1. ordered Mg₀.₅Zn₀.₅SiSb₂ [I4̄, no. 82]: ML-r2SCAN average linear thermal expansivity at room temperature 6.1 ×10⁻⁶ K⁻¹
2. La₃Mg₉Cu₄Ni₄ [Amm2, no. 38]: ML-r2SCAN, quasi-harmonic to first order α_V/3 at room temperature (r2SCAN) 15.7 ×10⁻⁶ K⁻¹